# Machine-learning estimates (not first-principles results)

monoclinic Ge1 Ho4 Mg3 (space group P21, monoclinic), (100) face by ML-DFT (r2SCAN) → surface energy γ 1.00 J/m2
amorphous GaAlO3 on GaN by ML-r²SCAN with hybrid band edges (remark: a learned potential made the glass; this method failed a lab check) → CBO (insulator relative to the semiconductor) 1.29 eV